Machine-learning estimates, not calculations

[ML-estimated r2SCAN+rVV10] Zr (0001) in contact with Sr-terminated SrHfO₃ (010) (orthorhombic perovskite type) (remark: this method failed a lab check: a work of adhesion's change between two substrates): interfacial work of separation = 1.62 J/m2
[ML-estimated r2SCAN+rVV10] Sc(0001) on RuB2(110) (ruthenium diboride structure) (remark: this method has passed no lab check, and failed one on pairs that react): interfacial work of separation = 4.77 J/m2
[ML-estimated r2SCAN+rVV10] Fm3̄m Ac (110)/P3̄m1 Ti₂O (101̄0) interface: interfacial work of separation = 2.47 J/m2
[ML-estimated r2SCAN+rVV10] I4/mmm WSi₂ (001)/P6₃/mmc NiSb (101̄0) interface: interfacial work of separation = 1.63 J/m2
[ML-estimated r2SCAN+rVV10] Pna2₁ ZnGeN₂ (010)/I4/mmm BaO₂ (001) interface: interfacial work of separation = 1.34 J/m2
[ML-estimated r2SCAN+rVV10] R3̄m Sr₃V₂O₈ (011̄2)/R3̄c LaAlO₃ (101̄4) interface: interfacial work of separation = 1.2 J/m2
[ML-estimated r2SCAN+rVV10] Pm3̄m VRh₃ (111)/Cmc2₁ Al₄CO₄ (110) interface (remark: this method failed a lab check: work of separation): interfacial work of separation = 1.34 J/m2
[ML-estimated r2SCAN+rVV10] C2/m NbAs₂ (001)/P3₂21 SiO₂ (011̄1) interface (remark: this method failed a lab check: work of separation): interfacial work of separation = 1.94 J/m2
[ML-estimated r2SCAN+rVV10] P-31m Ta2N(10-10) on Cmcm HfSi2(001): interfacial work of separation = 3.32 J/m2
[ML-estimated r2SCAN+rVV10] I4/mmm ZrH₂ (101)/Pm3̄m ZrIr₃ (100) interface: interfacial work of separation = 4.03 J/m2
[ML-estimated r2SCAN+rVV10] P4₂/mmc PtS (100)/R3̄m RbTmS₂ (0001) interface: interfacial work of separation = 0.78 J/m2
[ML-estimated r2SCAN+rVV10] R-3m NaHoS2(0001) on I41/amd YPO4(100): interfacial work of separation = 0.44 J/m2
[ML-estimated r2SCAN+rVV10] Pm-3m NbIr3(110) on I4/mcm AgAuF4(110) (remark: this method failed a lab check: work of separation): interfacial work of separation = 3.18 J/m2
[ML-estimated r2SCAN+rVV10] TiN (001) in contact with IrO₂ (101) (rutile type) (remark: this method has passed no lab check, and failed one on pairs that react): interfacial work of separation = 2.82 J/m2
[ML-estimated r2SCAN+rVV10] Pd(111) on Mo-ended SrMoO3(001) (cubic perovskite structure) (remark: this method has passed no lab check, and failed one on pairs that react): interfacial work of separation = 2.34 J/m2
[ML-estimated r2SCAN+rVV10] Cmcm NiB (111)/Fm3̄m LaTe (100) interface: interfacial work of separation = 1.84 J/m2
[ML-estimated r2SCAN+rVV10] P63/mmc ZrNi3(10-11) on I4/mmm Pa(101): interfacial work of separation = 5.35 J/m2
[ML-estimated r2SCAN+rVV10] I4/mcm Ta2B(001) on Fm-3m Ca(110): interfacial work of separation = 2.14 J/m2
[ML-estimated r2SCAN+rVV10] I4/mcm Zr₂Si (101)/P3̄m1 TiSe₂ (0001) interface: interfacial work of separation = 1.68 J/m2
[ML-estimated r2SCAN+rVV10] Pbcn W₂C (010)/Cmcm ScSi (001) interface: interfacial work of separation = 3.4 J/m2
[ML-estimated r2SCAN+rVV10] I4/m Zr₅Te₄ (110)/Amm2 KNbO₃ (010) interface (remark: this method failed a lab check: work of separation): interfacial work of separation = 0.97 J/m2
[ML-estimated r2SCAN+rVV10] P2₁/c Co₂Al₉ (001)/I4/mmm Gd₂BiO₂ (001) interface: interfacial work of separation = 2.11 J/m2
[ML-estimated r2SCAN+rVV10] Pm3̄n V₃Sb (111)/Fm3̄m Ag (100) interface: interfacial work of separation = 2.38 J/m2
[ML-estimated r2SCAN+rVV10] Fm-3m Ni(110) on I-43m Li3NbO4(110) (remark: this method failed a lab check: work of separation): interfacial work of separation = 1.13 J/m2